# A fitted model's guesses for known or invented materials

According to ML-r2SCAN+rVV10, CaAgSBr (R-3m, no. 166) has a mean electron effective mass of 0.36 m_e.
According to ML-r2SCAN meta-GGA, HoPdF7 (P21/c, no. 14) has a mean electron effective mass of 7.1 m_e.
At the ML-r2SCAN+rVV10 level, C17H14ClN3O4 (C2/c) shows a mean electron effective mass of 8.0 m_e.
According to ML-r2SCAN+rVV10, Na2MgCl4 (Imma, no. 74) has a mean electron effective mass of 0.42 m_e.
At the ML-r2SCAN+rVV10 level, BaCl4 (C2/m, no. 12) shows a mean electron effective mass of 2.01 m_e.
At the ML-r2SCAN+rVV10 level, Ba3Zr2S7 (Pnma) shows a mean electron effective mass of 0.44 m_e.
At the ML-r2SCAN+rVV10 level, KNa7In4BiI15 (P-43m, no. 215) shows a mean electron effective mass of 0.73 m_e.
At the ML-r2SCAN+U level, Ga3Cu7BrCl19 (P1, no. 1) shows a mean electron effective mass of 12.0 m_e.
According to ML-r2SCAN+U, Fe9Bi7O24 (P1, no. 1) has a mean electron effective mass of 7.0 m_e.
At the ML-r2SCAN+rVV10 level, TlRbCu2O2 (P21/m) shows a mean electron effective mass of 0.80 m_e.
At the ML-r2SCAN meta-GGA level, δ-Ho2Si2O7 (Pnma, no. 62) shows a mean electron effective mass of 0.49 m_e.
At the ML-r2SCAN+rVV10 level, MgAl2S2Se2 (C2, no. 5) shows a mean electron effective mass of 0.37 m_e.
According to ML-r2SCAN meta-GGA, Be4Al7BO16 (P1, no. 1) has a mean electron effective mass of 0.47 m_e.
According to ML-r2SCAN, without spin-orbit coupling, over all directions, MgV3O8 (Cm, no. 8) has a mean electron effective mass of 3.9 m_e.
At the ML-r2SCAN+rVV10 level, Ag2CoPdBr6 (P1, no. 1) shows a mean electron effective mass of 4.4 m_e.
According to ML-r2SCAN+U, Ba2TaF7 (C2/c, no. 15) has a mean electron effective mass of 23.5 m_e.